Estimates from a network trained on simulations (not calculations):

With ML-r2SCAN meta-GGA, we obtain for monoclinic FrK3Lu2O5 (Cm) an estimated lowest direct bandgap including spin-orbit interaction of 2.70 eV. With ML-r2SCAN meta-GGA, we obtain for hexagonal LaNi3Ga2 (P63/mmc) a volume-normalised absorption cross-section of a small spherical particle in water over 400–700 nm of 20.2 μm²/μm³.